Machine-learning estimates, not calculations

According to surrogate HSE06, a Ti_Si substitution beside a Sn_C substitution in 4H-SiC (remark: shallow levels aren't counted) has a location of ε(+2/+1) above the valence band edge of 0.37 eV.